Predictions of a model fitted to DFT for known or invented materials (not simulated directly):

* Bi(0001)/B-terminated TiB2(0001): ML-r2SCAN+rVV10 (remark: this method failed a lab check) Young contact angle θY 0 deg
* Sb(0001)/VSi2(11−21): ML-r2SCAN+rVV10 (remark: this method failed a lab check) Young contact angle θY 0 deg
* Y(0001)/Zr-terminated SrZrO3(101): ML-r2SCAN+rVV10 (remark: this method failed a lab check) Young contact angle θY 42 deg
* RuAl(110)/Nb2O5(100): ML-r2SCAN+rVV10 (remark: this method failed a lab check) Young contact angle θY 117 deg
* Mg(0001)/Zr-terminated SrZrO3(101): ML-r2SCAN+rVV10 (remark: this method failed a lab check) Young contact angle θY 69 deg
* Tl(0001)/LaAlO3(11−20): ML-r2SCAN+rVV10 (remark: this method failed a lab check) Young contact angle θY 79 deg
* Be(0001)/Ta2O5(110): ML-r2SCAN+rVV10 (remark: this method failed a lab check) Young contact angle θY 119 deg
* Pt(111)/Li3PO4(010): ML-r2SCAN+rVV10 (remark: this method failed a lab check) Young contact angle θY 131 deg
* Au(001)/Ca-terminated CaSnO3(010): ML-r2SCAN+rVV10 (remark: this method failed a lab check) Young contact angle θY 113 deg
* CuZn(110) on ZrO2(001) (tetragonal zirconia structure): ML-r2SCAN+rVV10 (remark: this method failed a lab check) Young contact angle θY 123 deg
* V(110)/Ta2B(101): ML-r2SCAN+rVV10 (remark: this method failed a lab check) Young contact angle θY 44 deg
* Al(001) on Pd2Si(10−11) (Fe2P structure): ML-r2SCAN+rVV10 (remark: this method failed a lab check) Young contact angle θY 12 deg
* Ca(001) on MoO2(010) (tugarinovite structure): ML-r2SCAN+rVV10 (remark: this method failed a lab check) Young contact angle θY 0 deg
* Au(001)/SrF2(110): ML-r2SCAN+rVV10 (remark: this method failed a lab check) Young contact angle θY 132 deg
* Mo(110)/OsO2(101): ML-r2SCAN+rVV10 (remark: this method failed a lab check) Young contact angle θY 77 deg
* Mg(0001)/NbSi2(11−21): ML-r2SCAN+rVV10 (remark: this method failed a lab check) Young contact angle θY 0 deg
* Ni(001) on Ta2C(0001) (anti-CdI2 structure): ML-r2SCAN+rVV10 (remark: this method failed a lab check) Young contact angle θY 11 deg
* Pb(111)/C-terminated Ti3AlC(111): ML-r2SCAN+rVV10 (remark: this method failed a lab check) Young contact angle θY 1 deg
* Pt(111) on C(0001) (graphite structure): ML-r2SCAN+rVV10 (remark: this method failed a lab check) Young contact angle θY 135 deg
* In(101)/CeO2(110): ML-r2SCAN+rVV10 (remark: this method failed a lab check) Young contact angle θY 4 deg
* Pt(111) on WSi2(001) (molybdenum disilicide structure): ML-r2SCAN+rVV10 (remark: this method failed a lab check) Young contact angle θY 0 deg
* AgMg(110)/Y-terminated YB2(11−21): ML-r2SCAN+rVV10 (remark: this method failed a lab check) Young contact angle θY 57 deg
* CuPd(110) on CaO(001) (rock salt structure): ML-r2SCAN+rVV10 (remark: this method failed a lab check) Young contact angle θY 116 deg
* Co(0001)/WO3(001): ML-r2SCAN+rVV10 (remark: this method failed a lab check) Young contact angle θY 127 deg
* Ag(001)/VSi-terminated V3Si(001): ML-r2SCAN+rVV10 (remark: this method failed a lab check) Young contact angle θY 10 deg
* Pb(001)/NaTaO3(120): ML-r2SCAN+rVV10 (remark: this method failed a lab check) Young contact angle θY 112 deg
* Ba(110) on CeO2(111) (fluorite structure): ML-r2SCAN+rVV10 (remark: this method failed a lab check) Young contact angle θY 1 deg
* Li(110)/N-terminated tungsten carbide-type TaN(10−12): ML-r2SCAN+rVV10 (remark: this method failed a lab check) Young contact angle θY 0 deg
* Al(111)/Ta2C(01−11): ML-r2SCAN+rVV10 (remark: this method failed a lab check) Young contact angle θY 0 deg
* Al3Sc(111)/Ta2Si(112): ML-r2SCAN+rVV10 (remark: this method failed a lab check) Young contact angle θY 5 deg
* Ir(001)/MoB(110): ML-r2SCAN+rVV10 (remark: this method failed a lab check) Young contact angle θY 63 deg
* K(110)/SnO2(100): ML-r2SCAN+rVV10 (remark: this method failed a lab check) Young contact angle θY 0 deg